Output of a DFT surrogate:

Within ML-r²SCAN with HSE06 band edges, a magnesium interstitial in CaMgSi (Pnma) (in the growth that favours it most) (remark: further charges may be stable) is found to have a formation energy with Fermi level in mid gap of 2.77 eV.